Machine-learning estimates, not calculations

InGaZnO4 [P2/m], B on In's site next to Sn on Ga's site, an ordered alloy by estimated HSE06 → complex binding energy with E_F at mid-gap 0.24 eV
m-HfO2, Mn_Hf-O_i pair by ML-estimated HSE06 (remark: shallow levels aren't counted) → -4/-5 transition level relative to the CBM (downward) 0.3 eV
wurtzite AlN [P63mc], C at a N site paired with a Li atom at an interstitial site by surrogate HSE06 (remark: shallow levels aren't counted) → +1/0 thermodynamic level (from VBM) 1.08 eV
HfZrO4 [Pc], extra Zr atom between lattice sites with N occupying one O site as its nearest neighbour, an ordered alloy by ML-estimated HSE06 → complex binding energy for total charge +3 1.53 eV
wurtzite GaN [P63mc], Hf_Ga-Co_i complex by ML-HSE06 → binding energy (positive if they attract) (between neutral defects) -0.15 eV
ZrSiO4 [I41/amd], S_O + V_O complex carrying total charge +2, zircon-type by ML-r2SCAN → migration enthalpy 2.34 eV
h-BN, Be_B-Si_N pair by ML-HSE06 (remark: shallow levels aren't counted) → transition level for -1/-2 relative to the VBM 4.04 eV
sapphire (Al2O3), W_Al-H_i pair by ML-HSE06 (remark: shallow levels aren't counted) → transition level below conduction band (-2/-3) 0.03 eV
rutile GeO2 [P42/mnm], Cl occupying one O site next to the Fe_i defect by ML-predicted HSE06 → binding energy (positive if they attract) (Cl_O(+1) + Fe_i(0) → Cl_O–Fe_i(+1)) 0.15 eV
silicon, Pd_Si-K_i complex by ML-estimated HSE06 → binding energy in the neutral charge state 0.9 eV
ZrO2 [P42/nmc], +5 state of interstitially diffusing Sb, tetragonal by estimated HSE06 → migration enthalpy 2.77 eV
SiGe [F-43m], interstitial B diffusion, ordered zinc-blende, charge 0 by ML-HSE06 → rate-limiting migration barrier 0.88 eV
bixbyite In2O3 [Ia-3], Te_O-Cu_i complex by surrogate HSE06 → binding energy (positive if they attract) (Te_O(+2) + Cu_i(+3) → Te_O–Cu_i(+5)) -0.89 eV
rock-salt MgO, 1NN complex of an extra Cu atom between lattice sites with C on the O sublattice by ML-HSE06 → charge-conserving binding energy for C_O(+1) + Cu_i(+2) → C_O–Cu_i(+3) 0.38 eV
4H-SiC, Cl atom occupying a C site next to a Mn atom at an interstitial site by ML-estimated HSE06 (remark: shallow levels aren't counted) → thermodynamic +2/+1 level above the valence band 2.14 eV
Si2N2O [Cmc21], Ge migration by the interstitial mechanism, orthorhombic, charge -2 by estimated r2SCAN → long-range migration barrier 1.03 eV
α-quartz SiO2, 1NN complex of the Na_Si substitutional defect with F at an interstitial site by surrogate HSE06 (remark: shallow levels aren't counted) → +1/0 level relative to the VBM 1.27 eV
2H-WSe2, Re in place of one W atom next to a Sr_W substitution by ML-predicted HSE06 → pair binding energy for a Fermi level at mid-gap 0.96 eV
C [Fd-3m], B_C-Fe_i pair by ML-HSE06 (remark: shallow levels aren't counted) → 0/-1 charge-state transition energy above the VBM 4.83 eV
anatase (TiO2), Cu_i-Li_i complex by ML-predicted HSE06 → stabilization energy of the pair in Cu_i(+1) + Li_i(+1) → Cu_i–Li_i(+2) 0.04 eV
wurtzite ZnO, Ga substituting for Zn and substitutional C on the O site side by side by ML-predicted HSE06 → association energy for C_O(+2) + Ga_Zn(+1) → C_O–Ga_Zn(+3) -0.95 eV
BeO, Cu_int carrying total charge -1, wurtzite by ML-estimated r2SCAN → migration barrier 0.72 eV
fluorite CaF2, N_F substitution paired with a Cl atom at an interstitial site by ML-estimated HSE06 → neutral complex dissociation energy 1.79 eV
hafnon (HfSiO4), complex of C at an O site and Fe replacing a Hf atom by ML-estimated HSE06 (remark: shallow levels aren't counted) → position of the +5/+3 level above the VBM 1.81 eV